Approximate values from a learned model for known or invented materials (not first-principles results).

ML-r²SCAN with HSE06 band edges gives Ta_Al in Al2GeSe (I-42d, no. 122) (remark: further charges may be stable) an E_c − ε(+1/0) of 0.94 eV. ML-r²SCAN predicts that NiZn2Br9 (P321, no. 150) has a spontaneous magnetization of 0.030 T. ML-r²SCAN gives MnAlAs (P4/nmm) a vibrational contribution to the free energy at 1000 K of -358 meV/atom. ML-r²SCAN gives Ti2PdAl8 (P4/mmm, no. 123) a lowest unscreened intraband plasma energy over electric-field directions of 3.00 eV. ML-HSE gives Sr3MgBi2O9 (P63/mmc, no. 194) a birefringence magnitude of 0.051. ML-r²SCAN and HSE06 predicts that MgCuF6 (P-1, no. 2) has a total infrared absorption intensity of 2316 km/mol. ML-r²SCAN gives Ca4Ni2RhZn (R-3m) a Pugh's ratio B/G of 2.05. ML-r²SCAN gives Cs2S2O7 (C2/c) an E_g (r2SCAN, no SOC) of 6.05 eV.